Estimated by a model fitted to DFT

Formula	Functional	Remark	Work of separation [J/m^2]
Pm-3m VRh3(100) on Pnma Ir3Si4(100)	ML-estimated r2SCAN+rVV10	-	4.41
Fm-3m Ag(100) on P4/mbm Hf3Si2(110)	ML-estimated r2SCAN+rVV10	-	3.15
cubic LuMg(100) on MAX-phase Ti₂AlN(0001)	ML-estimated r2SCAN+rVV10	-	3.04
AuCu3-type TmIn₃(100) on post-perovskite CaPtO₃(001)	ML-estimated r2SCAN+rVV10	this method failed a lab check: work of separation	3.09
Pm-3m LiTl(111) on Fm-3m TbN(100)	ML-estimated r2SCAN+rVV10	this method failed a lab check: work of separation	1.11
rock-salt NdTe(100) on tetragonal Mo₂B(101)	ML-estimated r2SCAN+rVV10	-	2.28
tetragonal Ag₂BaGeS₄(100) on rhombohedral La₂GeI₂(0001)	ML-estimated r2SCAN+rVV10	-	0.21
orthorhombic Cu₂SnTe₃(101) on fcc Ag(111)	ML-estimated r2SCAN+rVV10	-	1.09
hexagonal MnSb(101̄0) on hexagonal Pd₂Si(101̄0)	ML-estimated r2SCAN+rVV10	-	2.04
cubic PdCu₃(100) on monoclinic HfSe₃(001)	ML-estimated r2SCAN+rVV10	this method failed a lab check: work of separation	1.47
rhombohedral As(0001) on hexagonal Hf(101̄1)	ML-estimated r2SCAN+rVV10	-	2.63
C15 YPt₂(111) on rhombohedral ZrCl₂(0001)	ML-estimated r2SCAN+rVV10	this method failed a lab check: work of separation	0.7
hexagonal Pt₂B(101̄0) on trigonal BaZnO₂(0001)	ML-estimated r2SCAN+rVV10	this method failed a lab check: work of separation	1.85
orthorhombic NbB(010) on rhombohedral Ti₈C₅(0001)	ML-estimated r2SCAN+rVV10	-	5.06
film of Nb(110) on Al-terminated Ti₂AlC(0001)	ML-estimated r2SCAN+rVV10	this method has passed no lab check, and failed one on pairs that react	3.88
fcc Pt(100) on cubic MgTe₂(100)	ML-estimated r2SCAN+rVV10	this method failed a lab check: work of separation	2.38